Throughout this document, values are a machine-learned model's estimates of what the named functional would produce, not calculations or measurements. Some random noise has been added.

The ML-predicted HSE functional places the pair binding energy (positive means attraction) for neutral defects for an Y_Ge-Hf_i pair in germanium at 2.5 eV.
Modelling the selenium-on-Si substitution where Nb3Rh meets Si(110) (remark: an idealized interface) with ML-predicted r²SCAN, one finds that the interface segregation energy (lowest-energy interface site minus semiconductor bulk site) is about -2.3 eV.
The interfacial segregation energy obtained with ML-predicted r²SCAN for silver at an interstitial site at the interface of Ge(001) with an overlayer of Li (bcc) (remark: an idealized interface) is -1.2 eV.
The predicted incremental interstitial binding energy for the complex formed when a single niobium interstitial joins the vacancy-dopant cluster S3V in Ge (remark: all defects neutral), using ML-predicted HSE, is about 2.4 eV.
With ML-predicted HSE, the interstitial trapping energy (energy before capture minus energy after, neutral charge states throughout) for the defect in α-Ge made by adding an interstitial carbon atom to the dopant-decorated vacancy SeV is 3.4 eV.
For the C$_{\mathrm{i}}$–Sb$_{\mathrm{La}}$ center in hexagonal La$_{2}$O$_{3}$, the binding energy (positive if they attract) (between neutral defects) expected from ML-predicted HSE is about 4.27 eV.
ML-predicted HSE | the complex formed by Re substituting for Zr and the Zr self-interstitial in zircon-type ZrSiO4 | binding energy (positive if they attract) (between neutral defects) | about 6.4 eV
The ML-predicted r2SCAN+rVV10 data give the interfacial work of separation (both surfaces relaxed, impurity retained by the one that binds it more strongly) for the Pt(111)/O-terminated PtCoO2(0001) (delafossite type) stack with 12.5 atoms of sulfur per square nanometre between the layers (remark: this method has passed no lab check, and failed one on pairs that react) as 0.4 J m⁻².
For a complex of one vacancy and two B and one Zn on adjoining lattice sites in silicon, we find the ML-predicted HSE vacancy-dopant cluster binding energy (amount by which the neutral cluster lies below all its isolated neutral parts) to be 2.8 eV.
ML-predicted r²SCAN puts the dopant segregation energy for carbon at an interstitial site placed at the NiSi-on-Ge(001) interface (remark: an idealized interface) at -1.9 eV.
With exchange and correlation described by ML-predicted r²SCAN, the work of separation (relaxed, with the impurity staying on whichever surface gives the lower energy) for an interface holding a sheet density of 6.7e14 fluorine atoms per cm² between Al3Sc(111) and IrO2(110) (rutile type) (remark: not checked against measurements) is 3.3 J m⁻².
